Estimated by a model fitted to DFT

crystal; symmetry; case; functional; remark; result
4H-SiC; P63mc; F on C's site next to interstitial C; ML-HSE06; shallow levels aren't counted; ε(+2/+1) referenced to the valence band edge 0.13 eV
GaN; -; O on the N site paired with a N vacancy in charge state +4, wurtzite; estimated r2SCAN; -; rate-limiting migration barrier 2.4 eV
ferroelectric orthorhombic HfO2; -; nearest-neighbor pair of an Y_Hf substitution and sodium substituting for hafnium; surrogate HSE06; shallow levels aren't counted; transition level above valence band (-1/-2) 1.28 eV